Machine-learning estimates, not calculations

[surrogate r2SCAN+rVV10] Pm-3m HoRh(110) grown on Cmcm VB(001): work of separation = 3.93 J/m²